Estimated by a model fitted to DFT

Crystal, Space group, Case, Theory, Result
monoclinic ZrO2, P21/c, La on Zr's site next to Mo on Zr's site, surrogate HSE, binding energy of the complex (energy cost of separating the pair) for Fermi level at the host's own trapped hole's level 0.02 eV
α-SnO, P4/nmm, (Al_Sn + Y_Sn) complex, estimated HSE, binding energy of the complex (energy cost of separating the pair) for (Al_Sn–Y_Sn) (q = 0) from Al_Sn (q = -1) + Y_Sn (q = +1) 0.34 eV
monoclinic HfO2, P21/c, S on O's site next to interstitial K, ML-estimated HSE, binding energy of the complex (energy cost of separating the pair) for (S_O–K_i) (q = +3) from S_O (q = +2) + K_i (q = +1) -0.19 eV
Mg1 O1, -, defect pair of lithium at the magnesium position and a vanadium interstitial, surrogate HSE, binding energy of the complex (energy cost of separating the pair) for neutral defects 6.07 eV